formula; symmetry; system; method; remark; result
Hf3CoRu2; P4/mmm; -; ML-r²SCAN; -; plasma energy ħω_p 3.9 eV
K4IrO4; I4/m; -; ML-r²SCAN and HSE06; -; electronic dielectric constant 3.2
a-Ta2O5-Y2O3-SrO (molar ratio 50:28.6:21.4); -; -; ML-r²SCAN; a learned potential made the glass; static dielectric constant 18
trigonal Co9IrRhSe13 (cobalt iridium rhodium selenide); #156; (11-20)-oriented surface; ML-r²SCAN; -; vacuum work function 5.1 eV
a-Ge29S29Sb23Ga19; -; -; an ML model of a learned potential; -; ρ 4.6 g/cc
film of I-42m Cu2HgGeS4(001) on Cmcm Sr3Sn2O7(100); -; -; ML-r²SCAN+rVV10 with HSE06 band edges; -; band offset VBM(Cu2HgGeS4) − VBM(Sr3Sn2O7) 1.5 eV
PdAs2S4; P3; As vacancy; ML-r²SCAN+rVV10 with HSE06 band edges; further charges may be stable; acceptor ionization energy (0/-) 0.7 eV
a-As39Te32Ge29; -; -; ML-r²SCAN+rVV10; a learned potential made the glass; elastic modulus 28 GPa
orthorhombic Zr3MoN6 (zirconium molybdenum nitride); #36; -; ML-r²SCAN; -; estimated band gap Eg 1.8 eV
crystalline ReOs on amorphous HfO2 with 4.5 O/nm² between them; -; -; ML-r²SCAN; a learned potential made the glass; work of separation with slabs frozen at the interface geometry 2.0 J m-2
hexagonal intermetallic YRhBi; #189; -; ML-r²SCAN; -; heat of formation -0.8 eV atom⁻¹
orthorhombic intermetallic AuCo2Pd9; #25; -; ML-r²SCAN; -; heat of formation 0.0 eV atom⁻¹